None of the values below was calculated or measured; each is a machine-learned estimate of what the named method would yield. Some random noise has been added.

The defect-defect binding energy obtained with estimated HSE06 for one Se atom in place of a host O atom as a nearest neighbour of one Zn atom in an interstitial position in In2O3 (remark: all defects neutral) is 0.51 eV.
The binding energy (energy released when two neutral defects form a neutral pair) obtained with estimated HSE06 for Zn at an interstitial site next to one Pt atom in place of a host Zr atom in ZrSiO4 is 6.5 eV.
For an adsorbed Ti atom and the Cl-on-Se substitution in adjacent positions in the monolayer MoSe2 lattice, the defect-pair binding energy (all species neutral, positive for attraction) at the estimated HSE06 level of theory is 2.95 eV.
For a single Bi atom replacing C next to an interstitial N atom in SiC (F-43m), the binding energy (energy released when two neutral defects form a neutral pair) expected from estimated HSE06 is 1.8 eV.
For an added C atom on top of the layer as a nearest neighbour of one Al atom adsorbed on the sheet in monolayer WSe2, the binding energy (separated minus paired, all defects neutral) at the estimated HSE06 level of theory is 3.7 eV.
